Estimates, from a fitted model

For each compound: ML-estimated band gap [electron volts]; ML-estimated bulk modulus [GPa]
copper bismuth tin sulfide CuBiSnS: 0.55, 56
NaSnAuS3: 2.23, 23.1
MgSr<sub>2</sub>SO<sub>6</sub>: 6.14, 125
gadolinium yttrium oxide Gd<sub>1.99</sub>Y<sub>0.01</sub>O<sub>3</sub>: 5.43, 131
magnesium nickel tungsten oxide Mg<sub>0.75</sub>Ni<sub>0.25</sub>WO<sub>4</sub>: 3.38, 151
MoSi0.005Se1.995: 1.43, 45.3
Cu<sub>9</sub>Sc<sub>3</sub>Ba<sub>4</sub>Ge<sub>2</sub>As<sub>13</sub>: 0.48, 68
Al<sub>3</sub>Gd<sub>3</sub>Ca<sub>4</sub>Si<sub>2</sub>O<sub>17</sub>: 6.62, 147
cesium sodium europium iodide Cs<sub>2</sub>NaEuI<sub>6</sub>: 1.96, 12.5
sodium mercury bismuth selenide NaHgBiSe<sub>3</sub>: 1.21, 29.8
Cu<sub>2.06</sub>Zn<sub>1.01</sub>Mg<sub>0.01</sub>Ge<sub>0.57</sub>Si<sub>0.41</sub>Se<sub>4</sub>: 1.57, 69
BHgO5P: 4.43, 89
antimony nitride (SbN): 1.38, 51
Ce<sub>5</sub>As<sub>2</sub>S<sub>9</sub>Cl<sub>3</sub>: 2.27, 50.1
K<sub>2</sub>H<sub>3</sub>C<sub>3</sub>N<sub>3</sub>O<sub>4</sub>: 4.98, 19.9
MnNi2O4: 1.85, 175
europium iron sulfide EuFe<sub>2</sub>S<sub>3</sub>: 0.52, 45.7
SbNO: 2.59, 27.8
titanium cadmium arsenide TiCdAs<sub>2</sub>: 0.69, 64
cobalt nickel titanium oxide Co<sub>0.21</sub>Ni<sub>0.79</sub>TiO<sub>3</sub>: 2.33, 187
aluminum indium silver telluride Al<sub>0.81</sub>In<sub>0.19</sub>AgTe<sub>2</sub>: 1.93, 41.7
CdSr<sub>2</sub>SbAs (Cmc2<sub>1</sub>): 0.99, 40.7
calcium aluminum oxide Ca<sub>0.99</sub>Al<sub>0.01</sub>O (Fm-3m): 6.96, 114
magnesium chromium rhodium oxide MgCr<sub>1.66</sub>Rh<sub>0.34</sub>O<sub>4</sub> (Fd-3m): 2.51, 185